Surrogate-model predictions

Ni$_3$N(11$\bar{2}$1)/TiGe$_2$(111) by ML-predicted r²SCAN+rVV10 -> work of separation per unit area 3.09 J m⁻²
PdCu$_3$(110)/Ta$_5$Ge$_3$(110) by ML-predicted r²SCAN+rVV10 -> work of separation per unit area 4.41 J m⁻²
Fm-3m ScB12(111) on Pnma FeB(001) by ML-predicted r²SCAN+rVV10 -> work of separation per unit area 4.97 J m⁻²
Imm2 Cu2GeTe3(010) on Fm-3m Rb2Te(110) by ML-predicted r²SCAN+rVV10 (remark: this method failed a lab check: work of separation) -> work of separation per unit area 0.45 J m⁻²
Sc$_5$Ge$_3$(0001)/Hf$_5$Si$_3$(0001) by ML-predicted r²SCAN+rVV10 -> work of separation per unit area 3.87 J m⁻²
Au(110)/Hf$_2$Te(001) by ML-predicted r²SCAN+rVV10 -> work of separation per unit area 1.74 J m⁻²
P213 RuSi(100) on I4/mmm Sr4P2O(001) by ML-predicted r²SCAN+rVV10 -> work of separation per unit area 2.07 J m⁻²
Nb$_3$Ge(111)/Na$_2$Se(111) by ML-predicted r²SCAN+rVV10 (remark: this method failed a lab check: work of separation) -> work of separation per unit area 0.95 J m⁻²
Ni$_3$N(10$\bar{1}$1)/ScPt$_3$(100) by ML-predicted r²SCAN+rVV10 -> work of separation per unit area 4.08 J m⁻²
Im-3m Ra(110) on Cmcm ZrSi2(010) by ML-predicted r²SCAN+rVV10 -> work of separation per unit area 1.93 J m⁻²
I4/mmm In(101) on R-3m KErS2(10-14) by ML-predicted r²SCAN+rVV10 (remark: this method failed a lab check: work of separation) -> work of separation per unit area 0.6 J m⁻²
BaMg$_2$P$_2$(0001)/AgCuS(001) by ML-predicted r²SCAN+rVV10 -> work of separation per unit area 1.3 J m⁻²
HfB$_2$(10$\bar{1}$1)/hexagonal MoTe$_2$(0001) by ML-predicted r²SCAN+rVV10 (remark: this method failed a lab check: work of separation) -> work of separation per unit area 0.73 J m⁻²
LaMg(100)/AlGaAs$_2$(001) [zincblende (100)] by ML-predicted r²SCAN+rVV10 (remark: this method failed a lab check: work of separation) -> work of separation per unit area 2.46 J m⁻²
CoSi(100)/GaSb(100) by ML-predicted r²SCAN+rVV10 (remark: this method failed a lab check: work of separation) -> work of separation per unit area 1.9 J m⁻²
VRh$_3$(100)/W$_2$B(001) by ML-predicted r²SCAN+rVV10 -> work of separation per unit area 6.7 J m⁻²